These notes report only estimates from a machine-learned model of what the named methods would give, not calculations or measurements. Some random noise has been added.

In the case of an interface between Ag (fcc) and Ge(110) containing substitutional Be on the Ge site (remark: an idealized interface), the segregation energy (minimum dopant energy over interface sites minus its energy within the semiconductor) from ML-predicted r2SCAN is -0.3 eV.
As for SiGe, ordered as zinc blende (the real alloy is random) with the Al interstitial sitting right next to As on the Si sublattice, the pair dissociation energy (energy needed to split the neutral pair into isolated neutral defects) with ML-predicted HSE06 comes out at 0.51 eV.
For a system consisting of the Mg(0001)/β-YF3-type YF3(010) junction incorporating N at 5.4 atoms per nm² (remark: not checked against measurements), the ML-predicted r2SCAN work of separation (relaxed separated slabs minus the joined interface, per unit area, with the impurity on its preferred side) is 0.8 J/m².
With exchange and correlation described by ML-predicted r2SCAN+rVV10, the impurity-modified work of separation for Sr(111)/anti-CdI2-type Ta2C(01-11) with a sheet density of 9.3e14 P atoms per cm² between film and substrate (remark: this method has passed no lab check, and failed one on pairs that react) is 2.3 J/m2.
In the ML-predicted HSE06 description of a complex of the Mn interstitial and one vanadium atom in an interstitial position at nearest-neighbour separation in orthorhombic Si2N2O, the pair dissociation energy (energy needed to split the neutral pair into isolated neutral defects) is 3.4 eV.
The value we adopt for the ML-predicted HSE06 binding energy of Mo at an interstitial site in the first coordination shell of a single Zn atom replacing Ti in rutile TiO2 (remark: all defects neutral) is 4.82 eV.
Within ML-predicted r2SCAN+rVV10, the relaxed interfacial work of separation for the interface between Re(0001) and monoclinic tungsten trioxide-type WO3(010) containing a sheet density of 1.2e15 N atoms per cm² (remark: this method failed a lab check: a work of adhesion's change between two substrates) comes to 0.49 J/m².
The ML-predicted HSE06 defect binding energy (pair and separate parts all uncharged, positive means bound) for a complex of the Au_Be substitutional defect and the Be vacancy at nearest-neighbour separation in wurtzite BeO is about 3.4 eV.
For reference, the ML-predicted HSE06 binding energy (energy released when two neutral defects form a neutral pair) for the 1NN complex of the Se-on-O substitution with W at a site normally held by Ti in TiO2 (P42/mnm) is 0.6 eV.
Our ML-predicted r2SCAN+rVV10 estimate of the film-substrate work of separation (including relaxation, with the impurity remaining on the surface where it is more stable) for Mo(110) on A-type sesquioxide-type La2O3(0001) with 0.73 ML of N where the two meet (remark: this method failed a lab check: a work of adhesion's change between two substrates) is 1.5 J/m².
The defect-pair binding energy that ML-predicted HSE06 assigns to one Mo atom in place of a host La atom as a nearest neighbour of substitutional Nb on the La site in La2O3 (P-3m1) (remark: all defects neutral) is 0.3 eV.
ML-predicted HSE06 predicts the pair binding strength (energy by which the neutral pair lies below its separate neutral constituents) for a pair of adjacent defects in orthorhombic Si2N2O comprising the H interstitial and P at a site normally held by Si to be about 1.9 eV.
Using ML-predicted HSE06, we find that the defect binding energy (pair and separate parts all uncharged, positive means bound) for the nearest-neighbour pair of a single Zn vacancy and vanadium at a site normally held by Zn in InGaZnO4 (P2/m) is 4.33 eV.
